# Approximate values from a learned model for real and hypothetical materials (not simulated directly)

When the Ta2AgTe4 bilayer is calculated with ML-r2SCAN+rVV10 (remark: this method failed a lab check), the work of separation is 0.42 J/m². We ran ML-DFT-r2SCAN on VZn on amorphous HfO2 with 2 O/nm² between them (remark: a learned potential made the glass; this method failed a lab check) and found that its effective work function is 4.0 eV. When rhombohedral Ni3Se2(11-20)/tetragonal Sr4P2O(001), coincidence cell 2 is calculated with ML-r2SCAN+rVV10 with HSE06 band edges (remark: this method failed a lab check), the electron barrier is 1.0 eV. When a Cu3Ge2(001) slab (Pnma) is calculated with ML-BEEF-vdW, on RPBE's structures, the adsorption energy of H by BEEF-vdW is 0.1 eV.